{"formula": "zirconium iridium germanide Zr4Ir7Ge6", "sg": "Im-3m", "xc": "ML-r²SCAN", "plasma frequency [eV]": 2.08}
{"formula": "gallium tin oxide Ga4Sn3O12", "sg": "P1", "case": "O vacancy (V_{O}), Δμ at the growth limit of lowest defect ΔHf", "xc": "ML-r2SCAN with HSE06 band edges", "remark": "further charges may be stable", "formation energy with the Fermi level at midgap [eV]": -1.30}
{"formula": "germanium with an a-Al0.5Y0.5O1.09N0.27 overlayer", "xc": "ML-r2SCAN with hybrid band edges", "remark": "a learned potential made the glass; this method failed a lab check", "CBM of Al0.5Y0.5O1.09N0.27 relative to Ge [eV]": 2.34}
{"formula": "BaSrB2O5", "sg": "P21/c", "xc": "ML-r²SCAN", "effective mass of a hole (m*h) [mₑ]": 8.5}
{"formula": "PtSn/β-Ga2O3(-201) contact", "xc": "ML-r²SCAN", "energy per unit interface area [J m-2]": 1.42}
{"formula": "Mg32ZrTiAl24 intermetallic", "sg": "P4/mmm", "xc": "ML-r²SCAN", "plasma frequency [eV]": 3.31}
{"formula": "β-Al1.5Ga0.5O3/β-Al0.75In0.5Ga0.75O3 on β-Ga2O3(001)", "xc": "an ML model of a dielectric-dependent hybrid + spin-orbit coupling", "remark": "this method failed a lab check", "CBM of β-Al0.75In0.5Ga0.75O3 relative to β-Al1.5Ga0.5O3 [eV]": -1.21}
{"formula": "Hf3Ga4SiAg4O16", "sg": "I-4", "xc": "ML-HSE", "predicted bandgap energy [eV]": 3.02}